Estimates, from a fitted model

Columns: ML-estimated electronic permittivity; ML-estimated atomic volume [Å³]; ML-estimated thermal conductivity [W/(m K)]; ML-estimated hardness [GPa]; ML-estimated θ_D [K]
KHf<sub>2</sub>Fe<sub>2</sub>Cl<sub>13</sub>: 3.17 25.8 0.9 1.38 191
EuBe2P2: 9.6 17.01 9 7.3 441
Ti<sub>0.9</sub>Zr<sub>0.1</sub>PbO<sub>3</sub>: 5.8 12.99 2.0 4.97 313
F<sub>9</sub>HoK<sub>2</sub>Mn: 2.20 14.77 1.2 2.52 289
SnNF: 4.32 13.29 13 8.7 415
CsCl<sub>0.18</sub>N<sub>2.82</sub> (No. 140): 2.66 22.2 1.0 0.93 177
EuBe2Sb2: 11.7 22.7 6.6 4.44 269
Al0.3Ga0.7P: 8.5 20.3 30 8.3 457
Ba<sub>2</sub>NiNF<sub>3</sub>: 3.57 17.15 2.2 4.01 278
Ge<sub>2</sub>S<sub>5</sub>Sr: 5.1 24.2 1.4 2.38 265
Fe<sub>3</sub>Bi<sub>2</sub>Se<sub>6</sub>: 14.3 23.1 1.3 1.37 183
SI4: 7.2 39.7 0.8 0.57 101
SrS<sub>2</sub>O<sub>5</sub>: 2.75 15.26 2.0 2.38 283
Ca<sub>2</sub>Mg<sub>2</sub>Al<sub>12</sub>O<sub>22</sub>: 2.59 12.08 5.1 9.5 628
SnCd<sub>0.5</sub>Ca<sub>0.5</sub>O<sub>3</sub>: 3.78 12.79 4.9 6.5 428
Cr<sub>2</sub>Fe<sub>0.85</sub>Cu<sub>0.15</sub>S<sub>4</sub>: 12.1 17.61 2.8 2.95 380